| compound | symmetry | method | imaginary part of the interband dielectric function at 1.5 eV |
|---|---|---|---|
| La2PdPtCu2Ga2 | R-3m | ML-DFT (r2SCAN) | 15.2 |
| Sc3CrC3 | Cmcm | ML-DFT (r2SCAN) | 14.7 |
| Na3Y3V6C13 | Cc | ML-DFT (r2SCAN) | 12.5 |
| YZn4Ga4Ni6 | C2/m | ML-DFT (r2SCAN) | 21.0 |
| Ti3AlIr2 | P4/mmm | ML-DFT (r2SCAN) | 27.7 |
| Ag6Ge2B | P-62m | ML-DFT (r2SCAN) | 25.7 |
| Ca2TbAu2As2 | R-3m | ML-DFT (r2SCAN) | 7.3 |
| YPd6Al | P4/mmm | ML-DFT (r2SCAN) | 22.7 |
| Sc6Ni2Cd | Immm | ML-DFT (r2SCAN) | 25.5 |
| Zn11In3 | Immm | ML-DFT (r2SCAN) | 34.3 |
| NbPd5B | P4/mmm | ML-DFT (r2SCAN) | 29.7 |
| Mg3ZnAg9Au | I4mm | ML-DFT (r2SCAN) | 6.4 |
| OMgZn4 | Imm2 | ML-DFT (r2SCAN) | 25.2 |
| LiSmGe2 | Pnma | ML-DFT (r2SCAN) | 15.0 |
| HfTa8Nb2 | C2/m | ML-DFT (r2SCAN) | 9.7 |
| Sr2Pd4MgSn3 | P-4m2 | ML-DFT (r2SCAN) | 14.7 |